compound, symmetry, theory, remark, result
rhombohedral As2CaN4, No. 148, ML-HSE, -, estimated energy band gap 4.02 eV
Hf(0001) deposited on antifluorite-type Na2O(111), -, ML-r2SCAN+rVV10, this method failed a lab check, W_sep 0.54 J m⁻²